## Ag$_2$CdSiS$_4$ in I$\bar{4}$2m, no. 121
ML-HSE06 results
estimated least direct gap: 2.27 eV

## AlGa3P4 in I-42m
ML-r2SCAN results
estimated least direct gap: 1.92 eV

## K$_2$LiNi$_3$O$_6$ in P$\bar{1}$, no. 2
ML-r2SCAN+U results
estimated least direct gap: 0.96 eV

## CsScSe2 in R3m
ML-r2SCAN results
estimated least direct gap: 2.33 eV

## LaSc$_3$Te$_6$ in Pm, no. 6
ML-r2SCAN+rVV10 results
estimated least direct gap: 0.45 eV

## DyPuO$_3$ in P1, no. 1
ML-r2SCAN+U results
remark: 4f levels left out
estimated least direct gap: 1.24 eV

## TaMn$_3$Nb$_2$Pb$_6$O$_{24}$ in Cmmm, no. 65
ML-r2SCAN+U results
estimated least direct gap: 0.83 eV

## CuGa$_2$Se$_3$Br in Cm, no. 8
ML-HSE06 results
estimated least direct gap: 1.63 eV

## RbMgZnCl5 in C2/c
ML-HSE06 results
estimated least direct gap: 5.92 eV

## Rb$_8$Cd$_{15}$Fe$_7$O$_{28}$ in C2/m, no. 12
ML-r2SCAN+U results
estimated least direct gap: 0.74 eV

## K$_4$MnP$_2$S$_8$ in P2/c, no. 13
ML-HSE06 results
estimated least direct gap: 3.49 eV

## CuC4N10H10Br2 in P-1
ML-r2SCAN+rVV10 results
estimated least direct gap: 1.37 eV